a film of Fe(110) on baddeleyite-structured ZrO$_{2}$(001) was studied in ML-r2SCAN+rVV10 with HSE06 band edges, where its electron barrier equals 1.2 eV. Fe(110) on Al2SiO5(101) (andalusite structure) was studied in ML-r2SCAN+rVV10 with HSE06 band edges, where its electron barrier equals 2.7 eV. a film of Os(0001) on PbF$_{2}$(111) was studied in ML-r2SCAN+rVV10 with HSE06 band edges, where its electron barrier equals 2.6 eV. a film of Bi(0001) on LaAlO$_{3}$(10$\bar{1}$4) was studied in ML-r2SCAN+rVV10 with HSE06 band edges, where its electron barrier equals 1.8 eV. Within ML-r2SCAN+rVV10 with HSE06 band edges, Cr(110) on CaO(110) (rock salt structure) is found to have an electron barrier of 1.5 eV. Within ML-r2SCAN+rVV10 with HSE06 band edges, a film of CuZn(110) on KBr(001) is found to have an electron barrier of 3.0 eV. a film of TiN(001) on baddeleyite-structured HfO$_{2}$(001) was studied in ML-r2SCAN+rVV10 with HSE06 band edges, where its electron barrier equals 1.2 eV. Within ML-r2SCAN+rVV10 with HSE06 band edges, a film of Rh(001) on Ta$_{2}$O$_{5}$(110) is found to have an electron barrier of 2.0 eV.